Surrogate-model predictions

At the surrogate r2SCAN+rVV10 level, the NaCl(001)–Ce(001) interface (remark: this method failed a lab check: a work of adhesion's change between two substrates) shows a work of separation of 0.38 J/m².

At the surrogate r2SCAN+rVV10 level, the CuAu(110)/hexagonal MoS2(0001) interface (remark: this method failed a lab check: work of separation) shows a work of separation of 0.78 J/m².

At the surrogate r2SCAN+rVV10 level, the VN(100)/Ba2ZnO3(001) interface (remark: this method failed a lab check: work of separation) shows a work of separation of 1.26 J/m².

According to surrogate r2SCAN+rVV10, the PdF4(100)/As2Te3(100) interface has a work of separation of 1.12 J/m².